Surrogate-model predictions

With ML-r2SCAN+rVV10, we obtain for Pm-3m Fe4N(110) on Cmcm TiSi2(021) a work of separation of 3.9 J/m². Calculations on hexagonal BaAg5(11-21)/tetragonal SrMoO4(101) with ML-r2SCAN+rVV10 (remark: this method failed a lab check: work of separation) yield a work of separation of 0.78 J/m².